Estimates, from a fitted model

For each compound: ML-estimated bandgap [electron-volts]; ML-estimated enthalpy of formation [eV per atom]
Cs2LaCl5: 7.0 -2.6
SiSmTe$_3$: 1.0 -0.9
Y$_{1.5}$In$_{1.5}$Al$_5$O$_{12}$: 5.2 -3.3
Ca$_{0.05}$Fe$_{1.95}$O$_3$: 2.1 -1.7
InHg$_4$Sb$_{1.56}$Br$_{4.44}$: 2.1 -0.54
Ta2Te2H10S13: 2.0 -0.37
Ba$_{2.4}$Sr$_{0.6}$YbNb$_3$O$_{12}$: 3.6 -3.3
Fe$_{0.95}$Ni$_{0.05}$C$_2$S$_2$O$_2$: 2.7 -0.64
La3CuSn0.04Ge0.96Se7: 1.9 -1.6
Fe$_3$RbS$_5$: 0.8 -0.74
Ga$_{0.917}$Al$_{0.083}$As$_{0.04}$Sb$_{0.96}$: 0.80 -0.23
Al0.13In0.87Sb: 0.44 -0.17
Rb2SnF6: 7.6 -3.0
WAlGaO$_6$: 3.7 -2.5
Gd$_2$K$_3$F$_9$: 8.8 -3.8
NbPbO$_3$: 2.4 -2.2
Li2CaSiS4: 4.3 -1.6
Zn$_{0.1}$Mn$_{0.9}$SiN$_2$: 3.7 -1.0
Cu$_4$SiNb$_4$Se$_{12}$: 0.9 -0.70
ZnO$_{0.02}$S$_{0.98}$: 3.5 -1.1
CoMnVO$_4$ [Imma]: 1.6 -2.1
Nd$_{0.04}$La$_{4.96}$Cu$_{6.33}$S$_7$O$_4$: 2.2 -2.0
PdSrS$_2$: 1.0 -1.4
In5Br9: 3.0 -0.9